Approximate values: calculated results with some random noise added.

We consider an interstitial Na atom at the GaAs-on-Ge(110) interface (1.46×10¹⁴ per cm²), for which the approximate HSE06 energy of an interstitial in bulk GaAs relative to the main interface site is about 0.1 eV.
Evaluating the substitutional impurity energy on the germanium site in the sixth atomic plane of Si0.75Ge0.25, referenced to the principal interface site for Se in place of Ge or Si at the interface of Si on Si0.75Ge0.25(001) (1.66×10¹⁴ per cm²) (remark: the alloy is an ordered stand-in) with approximate r2SCAN gives about 0.03 eV.
With the approximate r2SCAN functional, the substitutional impurity energy on the germanium site in the bulk region of Si0.5Ge0.5, referenced to the principal interface site for substitutional B on Ge or Si sites at the Si0.5Ge0.5/Si(110) interface (1.19×10¹⁴ per cm²) (remark: the alloy is an ordered stand-in) works out to -0.07 eV.
Density functional theory with approximate r2SCAN puts the energy at the Ga site in the second atomic layer of GaAs relative to the main interface site for interfacial Sn occupying Ga or In lattice sites in the In0.5Ga0.5P/GaAs(001) heterostructure (1.56×10¹⁴ per cm²) at 0.01 eV.
Note on nitrogen substituted for arsenic at the interface of Al0.25Ga0.75As grown on GaAs(001) (1.56×10¹⁴ per cm²): substitutional impurity energy on the arsenic site in the bulk region of Al0.25Ga0.75As, referenced to the principal interface site with approximate HSE06 is about -0.04 eV.
For reference, the approximate r2SCAN energy change on moving from the main interface site to an interstitial site in the interface for substitutional S on Ge or Si sites at the Si0.5Ge0.5/Si(110) interface (1.19×10¹⁴ per cm²) (remark: the alloy is an ordered stand-in) is about 0.0 eV.
Approximate r2SCAN puts the energy on the Ga site in the eighth atomic layer of GaAs relative to the main interface site for Mg in place of Al or Ga at the interface of Al0.5Ga0.5As on GaAs(001) (1.56×10¹⁴ per cm²) at about 0.01 eV.
If you need the energy change on moving from the main interface site to an interstitial site in the interface for Cu as an interstitial at the interface of InAs on GaSb(001) (1.33×10¹⁴ per cm²), approximate HSE06 gives 0.0 eV.
Question: For an interstitial Cl atom at the Si0.75Ge0.25-on-Si(001) interface (1.69×10¹⁴ per cm²) (remark: the alloy is an ordered stand-in), what is the E_rel of an interstitial in bulk Si vs. the main interface site in approximate HSE06? Answer: about 0.0 eV.
The relative energy E_rel on a lattice site in the 1st atomic plane of Si (main interface site taken as zero) that approximate r2SCAN assigns to substitutional Sb on Ge or Si sites at the Si0.5Ge0.5/Si(110) interface (1.19×10¹⁴ per cm²) (remark: the alloy is an ordered stand-in) is 0.0 eV.
As for substitutional Mg on Ge or Si sites at the Si0.5Ge0.5/Si(111) interface (1.95×10¹⁴ per cm²) (remark: the alloy is an ordered stand-in), the energy on the Ge site in the first atomic layer of Si0.5Ge0.5 relative to the main interface site with approximate r2SCAN comes out at 0.07 eV.
Checked the approximate r2SCAN energy of an interstitial in bulk In0.5Ga0.5P relative to the main interface site for interstitial Cl at the In0.5Al0.5P/In0.5Ga0.5P(001) interface (1.55×10¹⁴ per cm²) and got about 0.1 eV.
With approximate r2SCAN, the energy on the Ga site in the fourth atomic layer of In0.5Ga0.5As relative to the main interface site for Fe substituting for Al, Ga or In at the In0.5Al0.5As/In0.5Ga0.5As(001) interface (1.44×10¹⁴ per cm²) is about 0.0 eV.
For O in place of As or P at the interface of In0.5Ga0.5As on InP(001) (1.43×10¹⁴ per cm²), we find the approximate r2SCAN energy on the As site in the first atomic layer of In0.5Ga0.5As relative to the main interface site to be 0.13 eV.
For interfacial In occupying Al or Ga lattice sites in the AlN/GaN(0001) heterostructure (2.85×10¹⁴ per cm²), approximate HSE06 gives the substitutional impurity energy on the gallium site in the bulk region of GaN, referenced to the principal interface site as about 0.14 eV.
Density functional theory with approximate r2SCAN puts the energy of an interstitial in bulk GaSb relative to the main interface site for H as an interstitial at the interface of InAs on GaSb(001) (1.33×10¹⁴ per cm²) at about 0.0 eV.
